Estimates, from a fitted model

compound | ML-estimated band gap [eV]
K3SH: 3.8
Ga1.9Cu0.1S2.8: 2.6
Ba2SmSbTe5: 1.1
Ba1.38Sr1.62Sc2Cu2S2O5: 3.0
Bi1.25Tb0.75S3 (Ia-3): 1.1
InO6SbCa2: 4.0
TbH2I: 2.7
Fe2RhF9 (iron rhodium fluoride): 2.5